Estimates for ideal, clean interfaces

* orthorhombic perovskite-type NaTaO3 (120)/Au (111) interface: ML-r2SCAN+rVV10 (remark: this method failed a lab check: a work of adhesion's change between two substrates) work of separation 0.5 J/m²